ML-HSE06 predicts that amorphous Si60Al40 oxynitride with 34% N (remark: a learned potential made the glass) has a predicted bandgap with tail states of 4.54 eV.
ML-HSE06 gives Ag2ZrTeO6 in R-3 a predicted electronic band gap of 3.46 eV.
ML-r2SCAN+rVV10 with HSE06 band edges predicts that Au(001) on MgGa2O4(001) (spinel structure) has a barrier height ΦBn of 2.02 eV.
ML-r2SCAN gives Ga2ZrO5 in C2/c a clamped-ion permittivity ε∞ computed with the r2SCAN functional of 4.20.
ML-r2SCAN+U gives HfMo2O6 in P4mm (at 300 K) a kL (no isotope scattering) of 13.9 W/m-K.
ML-r2SCAN predicts that Ti2V3Mg5 in Pmmm has an E_form of 0.08 eV per atom.
ML-r2SCAN+rVV10 gives C13H9AlGaBr6N in P-1 an E_form of -0.22 eV per atom.
ML-r2SCAN predicts that Si(111) covered by PdSn4 has an interfacial energy of 0.57 J/m².